Note: every value here is a machine-learned estimate of the named method's result; none was calculated or measured. Some random noise has been added.

The value we adopt for the ML-r2SCAN+rVV10 interfacial work of separation of the interface between Ca(111) and Al-ended 211 MAX-type V2AlC(0001) containing 4.3 atoms/nm² of H (remark: this method has passed no lab check, and failed one on pairs that react) is 1.6 J/m2.
Question: For interstitial vanadium held at a monovacancy with two Si substituted in its first shell in germanium, what is the capture energy (drop in energy on adding one neutral interstitial to the neutral cluster) in ML-HSE06? Answer: 3.9 eV.
Within ML-r2SCAN, the segregation energy per atom (most stable interface position minus a position inside the semiconductor) for a single Nb interstitial located at the Si(001)/Hf3Ge2 boundary (remark: an idealized interface) comes to -2.32 eV.
The predicted segregation energy (best interface site versus semiconductor bulk, negative values favour pile-up) for substitutional N sitting between the amorphous Ta0.7Ga0.3O2.2 film and the Si(001) surface (remark: an idealized interface; a learned potential made the glass), using ML-r2SCAN, is about -2.12 eV.
Based on ML-r2SCAN+rVV10, the work of separation for CuAu(101) on LiF(001) (rock salt structure) with 1.3e15 atoms/cm² of Mn trapped beneath the film (remark: this method failed a lab check: a work of adhesion's change between two substrates) is estimated at 1.22 J/m².
Within the ML-r2SCAN approximation, the segregation energy per dopant atom for Zn substituting for Si at the junction of Ta2Ni and Si(001) (remark: an idealized interface) takes the value about -1.6 eV.
Our ML-r2SCAN+rVV10 estimate of the film-substrate work of separation (including relaxation, with the impurity remaining on the surface where it is more stable) for Al3Sc(111) deposited over 0.92 ML of F on molybdenum disilicide-type WSi2(001) (remark: this method has passed no lab check, and failed one on pairs that react) is 0.40 J/m2.
The ML-r2SCAN data give the interfacial segregation energy (energy at the preferred interface site, taking the semiconductor interior as zero) for an interface between Mo3Ge (A15) and Si(111) containing the C_i defect (remark: an idealized interface) as -1.5 eV.
System: a single Hf interstitial and an extra Ru atom between lattice sites in adjacent positions in the GaSb lattice; functional: ML-HSE06; binding energy (neutral pair relative to its separate neutral parts, positive if bound): about 2.1 eV.
We consider substitutional Te on the O site and Bi substituting for O on neighbouring sites in rutile SnO2 (remark: all defects neutral), for which the ML-HSE06 defect-defect binding energy is about 1.01 eV.
The work of separation (relaxed separated slabs minus the joined interface, per unit area, with the impurity on its preferred side) that ML-r2SCAN assigns to Ga(010)/fluorite-type ThO2(110) with N impurities at 2.7e14 cm⁻² between film and substrate (remark: not checked against measurements) is about 0.9 J/m².
